ML-DFT-HSE06 predicts that B5Al3Ti3O18 (P3) has an estimated band gap of 4.4 eV.
ML-DFT-r2SCAN predicts that Sb dissolved in Ni at 500 K has a Gibbs free energy of grain boundary segregation of -0.8 eV.